# Approximate values from a learned model for real and hypothetical materials

an ML model of the study of a defect (r²SCAN+rVV10, against HSE06's band edges) run on NiO2 (nickel oxide) (space group P-3m1), In_Ni defect (remark: further charges may be stable) finished: defect formation energy E_f (E_F at midgap, most favorable chemical potentials) = 2.86 eV
ML-DFT-r2SCAN run on Li2Ge3C4 (space group P-3m1), (0001) surface plane finished: workfunction = 3.55 eV
ML-r²SCAN and r²SCAN+rVV10 run on Co2MoS4 (cobalt molybdenum sulfide) (space group I-42m) finished: optical dielectric constant = 9.7
ML-DFT-r2SCAN run on Cs2GeTe3 (space group C2/m) finished: static ε_r = 8.3
ML-r²SCAN with HSE06's shift run on amorphous Ge47Se33S20 (remark: a learned potential made the glass; this method failed a lab check) finished: estimated Tauc bandgap E_g = 1.02 eV
ML-r²SCAN+U run on SrVSi2O6 (space group C2/c), T/K = 300 finished: monoisotopic lattice thermal conductivity = 7.3 W/(m·K)
ML-r²SCAN+rVV10 run on tetragonal Ta2Se(001) with a cubic TiC(100) overlayer (remark: this method failed a lab check) finished: separation work = 0.62 J/m2
ML-DFT-HSE06 run on Sn2TeO6 (space group C2/m), (20-1) surface, from the bulk band edges finished: ionization potential = 6.89 eV
ML-r²SCAN+rVV10 with HSE06 band edges run on cubic Bi2Sn2O7(110)/cubic Rb2O(110) heterointerface finished: band offset VBM(film) − VBM(substrate) = -1.81 eV
ML-DFT-r2SCAN run on SrCa(MoO4)2 (space group P-1), (1-11) surface plane finished: ionization potential = 7.48 eV
ML-DFT-r2SCAN run on GaI3 (space group Cmc21), (100) surface finished: ionization potential = 6.60 eV
ML-DFT-HSE06 run on Ag2MgSnTe4 (silver magnesium tin telluride) (space group C2), Va_Ag defect (remark: further charges may be stable) finished: (0/−1) defect level above the top of the valence band = 0.05 eV
ML-DFT-HSE06 run on AlTeBr (space group Pnma) finished: estimated E_gap = 3.46 eV
ML-DFT-r2SCAN run on CuPdS2 (copper palladium sulfide) (space group C2/m), (20-1) surface plane finished: workfunction = 5.55 eV
ML-DFT-r2SCAN run on Li5In8Ag5 (space group P2/c), (010) surface finished: surface energy γ = 0.62 J/m2
ML-DFT-r2SCAN run on Sc8FeCo3B24 (scandium iron cobalt boride) (space group P21/c) finished: modulus of rigidity = 204 GPa